Surrogate-model predictions

{"compound": "orthorhombic PtGe₂ (110) on bcc Cr (110)", "method": "ML-estimated r2SCAN+rVV10", "work of separation [J/m²]": 2.87}
{"compound": "rhombohedral B₆As (0001) on antifluorite Be₂C (111)", "method": "ML-estimated r2SCAN+rVV10", "work of separation [J/m²]": 1.74}
{"compound": "tetragonal AgInSe₂ (103) on orthorhombic Li₂PdO₂ (001)", "method": "ML-estimated r2SCAN+rVV10", "work of separation [J/m²]": 0.45}
{"compound": "orthorhombic FeAl₃Si₂ (100) on β′-NbRu (110)", "method": "ML-estimated r2SCAN+rVV10", "work of separation [J/m²]": 3.9}
{"compound": "MgSiN₂ (100)/CoAl (110) interface", "method": "ML-estimated r2SCAN+rVV10", "remark": "this method failed its lab check", "work of separation [J/m²]": 2.15}
{"compound": "rhombohedral Al₂O₃ (0001) on cubic Li₂S (111)", "method": "ML-estimated r2SCAN+rVV10", "work of separation [J/m²]": 1.71}
{"compound": "fcc Co (100) on orthorhombic antiperovskite Ba₃GeO (010)", "method": "ML-estimated r2SCAN+rVV10", "remark": "this method failed a lab check: work of separation", "work of separation [J/m²]": 0.91}
{"compound": "C2/m TiO(001) on Fm-3m Pd(111)", "method": "ML-estimated r2SCAN+rVV10", "work of separation [J/m²]": 3.4}
{"compound": "CsCl-type SmRh (100) on cubic Pd₃Sn (100)", "method": "ML-estimated r2SCAN+rVV10", "work of separation [J/m²]": 3.85}
{"compound": "Fm-3m YP(100) on Cmcm ScGe2(010)", "method": "ML-estimated r2SCAN+rVV10", "work of separation [J/m²]": 1.23}
{"compound": "LiCl (110)/RuAl (110) interface", "method": "ML-estimated r2SCAN+rVV10", "remark": "this method failed a lab check: a work of adhesion's change between two substrates", "work of separation [J/m²]": 0.62}
{"compound": "Fd-3m PrMg2(110) on Fm-3m PbF2(110)", "method": "ML-estimated r2SCAN+rVV10", "remark": "this method failed a lab check: work of separation", "work of separation [J/m²]": 2.55}